Estimated by a model fitted to DFT

La2O3 (P-3m1), vanadium migration by the interstitial mechanism, hexagonal, charge 0
functional: surrogate r²SCAN
migration barrier: 1.27 eV

3C-SiC, vacancy-mediated Cr_Si (V_Si partner) carrying total charge -2
functional: surrogate r2SCAN
diffusion barrier: 3.93 eV

α-quartz SiO2, Sb_int in the +5 charge state
functional: ML-predicted HSE06
migration enthalpy: 1.57 eV

ZrSiO4 (I41/amd), Pd interstitial, q = +2, zircon-type
functional: ML-estimated r2SCAN
activation energy for migration: 0.87 eV

Si (Fd-3m), Re interstitial in charge state +1, diamond-cubic
functional: surrogate HSE06
migration barrier: 1.73 eV

HfO2 (Pca21), Se(O) diffusing via V(O) in charge state +2, polar orthorhombic
functional: ML-r2SCAN
long-range migration barrier: 1.98 eV

MoS2, W(i) carrying total charge +1, bulk 2H
functional: ML-HSE06
hopping barrier for long-range diffusion: 1.33 eV

C, diffusing Pt interstitials carrying total charge +2, diamond-cubic
functional: ML-r2SCAN
migration barrier: 3.58 eV

InGaAs2 (P-4m2), Li migration by the interstitial mechanism, ordered zinc-blende, charge +1
functional: estimated r2SCAN
kinetic barrier to long-range diffusion: 0.48 eV

ZnTe (F-43m), migration of interstitial Mn, zinc-blende, charge +3
functional: ML-r2SCAN
activation energy for migration: 0.74 eV

CdTe, Zr_Cd with a neighbouring V_Cd carrying total charge -2, zinc-blende
functional: estimated HSE06
hopping barrier for long-range diffusion: 1.47 eV

ZrO2 (P42/nmc), He migration by the interstitial mechanism, tetragonal, charge 0
functional: surrogate r2SCAN
energy barrier for diffusion (excluding formation): 1.29 eV

In2O3 (Ia-3), Ge migration by the interstitial mechanism, bixbyite, charge +2
functional: surrogate r2SCAN
rate-limiting migration barrier: 1.39 eV

AlN (P63mc), migration of interstitial ruthenium, wurtzite, charge +3
functional: estimated r2SCAN
energy barrier for diffusion (excluding formation): 2.38 eV

GaAs (F-43m), Nb in interstitial configuration with charge +4, zinc-blende
functional: ML-estimated r2SCAN
migration energy: 2.15 eV

GeO2 (P42/mnm), Fe atom at an interstitial site in charge state +3, rutile
functional: estimated r2SCAN
long-range migration barrier: 0.85 eV

AlAs, S interstitial [+2], zinc-blende
functional: ML-HSE06
energy barrier for diffusion (excluding formation): 1.27 eV

TiO2 (I41/amd), interstitial Ru atoms, q = +3, anatase
functional: ML-r2SCAN
long-range migration barrier: 1.38 eV

α-Al2O3, P_Al–V_Al complex in the -3 charge state
functional: estimated r2SCAN
activation energy for migration: 2.62 eV

GaN (P63mc), interstitially diffusing P in charge state +5, wurtzite
functional: ML-predicted r2SCAN
migration barrier: 2.37 eV

BeO (P63mc), +4 state of Ge atom at an interstitial site, wurtzite
functional: ML-estimated r2SCAN
long-range migration barrier: 2.93 eV

Y3Al5O12 (Ia-3d), interstitial W diffusion, garnet, charge +2
functional: estimated HSE06
energy barrier for diffusion (excluding formation): 1.38 eV

TiC, Ca substituting C and migrating via a C vacancy, rock-salt
functional: ML-estimated r2SCAN
kinetic barrier to long-range diffusion: 4.69 eV

Y2O3 (Ia-3), N migration by the interstitial mechanism, bixbyite, charge -1
functional: surrogate HSE06
hopping barrier for long-range diffusion: 1.75 eV